Learned estimates of DFT results for real and hypothetical materials:

compound & symmetry & system & method & remark & result \\
\hline
FeNi6Au & P4/mmm & (001) surface & ML-r²SCAN & - & surface formation energy 1.88 J/m2 \\
orthorhombic potassium scandium silicide (KSc12Si14) & Cmmm, No. 65 & - & ML-r²SCAN & - & intraband plasma frequency 2.30 eV \\
Ga & Fm-3m & dilute V solute & ML-r²SCAN & - & enthalpy of solution from the pure element -0.36 eV \\
Ba2Mn(BO3)2 & C2/m & - & ML-HSE & - & predicted VBM–CBM gap 4.82 eV \\
β-Al0.25In0.25Ga1.5O3/β-Al1.5Ga0.5O3 on β-Al1.25Ga0.75O3(001) & - & - & an ML model of a dielectric-dependent hybrid + spin-orbit coupling & this method failed a lab check & hole barrier from the first layer into the second layer 0.37 eV \\
monoclinic Ca-Bi compound CaBi2(101) & P21/m, No. 11 & - & ML-r²SCAN & - & WF 3.82 eV \\
Sn-W-Zn-Zr-O glass (cation ratio Sn:W:Zn:Zr = 36:29:21:14) & - & - & ML-r²SCAN+rVV10 & a learned potential made the glass & E-modulus 86 GPa \\
VZr electrode on amorphous hafnium oxide & - & - & ML-r²SCAN & a learned potential made the glass & unrelaxed W_sep 3.77 J/m2 \\
rhombohedral nickel rhodium germanide (Ni2RhGe2) & R3m, No. 160 & - & ML-r²SCAN & - & predicted VBM–CBM gap 0.00 eV \\
SrZr0.75Sn0.25O3/potassium niobate heterojunction, (001) orientation, at the in-plane lattice constant of NdScO3 & - & - & an ML model of a dielectric-dependent hybrid + spin-orbit coupling & this method failed a lab check & hole barrier from the first layer into the second layer -0.63 eV \\
Mg14ZnNiO16 & P4/mmm & - & ML-r²SCAN+U & without LO-TO splitting & highest Γ-point phonon frequency 623 cm⁻¹ \\
K0.5Ag0.5Ta0.75Nb0.25O3/Ba0.5Pb0.5SnO3 on SrTiO3(001) & - & - & an ML model of a dielectric-dependent hybrid + spin-orbit coupling & this method failed a lab check & electron barrier from the first layer into the second layer -0.07 eV \\
Pb2La2O7 & Fd-3m & - & ML-r²SCAN+rVV10 & - & predicted VBM–CBM gap 1.43 eV \\
gallium(010) on K-ended cubic perovskite-structured potassium magnesium fluoride (001) & - & - & ML-r²SCAN+rVV10 with HSE06 band edges & - & electron injection barrier 5.61 eV \\
Ti-doped In2O3 glass (13 cation % Ti) & - & - & ML-r²SCAN & a learned potential made the glass & static dielectric constant 17.8 \\
monoclinic copper platinum vanadium oxide (CuPt2VO7) & C2/m, No. 12 & - & ML-r²SCAN+U & - & m_e* 2.44 mₑ \\
orthorhombic potassium tin fluoride (KSnF3) & P212121, No. 19 & - & ML-HSE06+D3 & - & predicted VBM–CBM gap 4.78 eV \\
tetragonal zirconia(101) covered by rubidium tetrafluoroaluminate (001), coincidence cell 2 & - & - & ML-r²SCAN+rVV10 & this method failed a lab check & interfacial work of separation 0.18 J/m2 \\
BL Cd(OH)2 & - & - & ML-r²SCAN+rVV10 & this method failed a lab check & work of adhesion 0.549 J/m2 \\
orthorhombic La-Y-Mg compound LaYMg3 & Imma, No. 74 & - & ML-r²SCAN & - & bulk modulus 38.2 GPa \\
tetragonal Th-Cu compound ThCu4 & P4/mbm, No. 127 & - & ML-r²SCAN & - & ρ(300 K) 31.5 μΩ-cm \\
Ti5MoReC7 & Amm2 & - & ML-r²SCAN & - & G 207 GPa \\
Cs3Sr2US6 & C2/m & - & ML-r²SCAN+rVV10 & - & predicted VBM–CBM gap 1.51 eV \\
copper(111) on β-YF3-structured yttrium fluoride (001) & - & - & ML-r²SCAN+rVV10 & this method failed a lab check & interfacial work of separation 0.59 J/m2 \\
triclinic yttrium zinc molybdenum oxide (YZn2MoO6) & P-1, No. 2 & (212) face & ML-r²SCAN & - & VBM depth below vacuum 4.58 eV \\
calcium peroxide (001) on an Ag2BaSnS4(001) substrate & - & - & ML-r²SCAN+rVV10 with HSE06 band edges & - & hole barrier from the film into the substrate -1.48 eV \\
rubidium hexachloroplatinate (111) on an aluminum nitride (11-20) substrate & - & - & ML-r²SCAN+rVV10 with HSE06 band edges & - & hole barrier from the film into the substrate -1.09 eV \\
Pm-3m NdCd(111) on I41/a BaAu2O4(112) & - & - & ML-r²SCAN+rVV10 & this method failed a lab check & interfacial work of separation 4.95 J/m2 \\
tetragonal erbium copper nickel carbide (ErCu4Ni4C) & I4/mmm, No. 139 & - & ML-r²SCAN & - & G 62 GPa \\
tetragonal Cd5Te4Se & I-4, No. 82 & - & ML-HSE & - & predicted VBM–CBM gap 1.49 eV \\
orthorhombic mercury gallium chloride (Hg2GaCl5) & Cmme, No. 67 & - & ML-r²SCAN+rVV10 & - & bulk modulus 16.0 GPa \\
monoclinic calcium thorium uranium nitride (Ca3Th2UN6) & C2/m, No. 12 & (111) face & ML-BEEF-vdW, on RPBE's structures & - & adsorption energy ΔE_O calculated with the BEEF-vdW functional -2.26 eV \\